Machine-learning estimates, not calculations

With surrogate HSE06, we obtain for substitutional La on the Hf site neighboring a vanadium interstitial in monoclinic HfO$_2$ [P2$_1$/c] a binding energy ((La$_{\mathrm{Hf}}$–vanadium$_{\mathrm{i}}$)$^{-2}$ formed from La$_{\mathrm{Hf}}^{-1}$ + vanadium$_{\mathrm{i}}^{-1}$, energy cost of separating the pair) of 0.16 eV.
Calculations on the Ta–Y complex (TaGa–YGa) in GaN with estimated HSE06 yield a binding energy ((Ta$_{\mathrm{Ga}}$–Y$_{\mathrm{Ga}}$)$^{0}$ formed from Ta$_{\mathrm{Ga}}^{0}$ + Y$_{\mathrm{Ga}}^{0}$, energy cost of separating the pair) of 0.26 eV.
With ML-estimated HSE06, we obtain for the vacancy–K complex (Va$_{\mathrm{B}}$–K$_{\mathrm{i}}$) in c-BN a binding energy ((Va$_{\mathrm{B}}$–K$_{\mathrm{i}}$)$^{0}$ formed from Va$_{\mathrm{B}}^{-1}$ + K$_{\mathrm{i}}^{+1}$, energy cost of separating the pair) of 3.33 eV.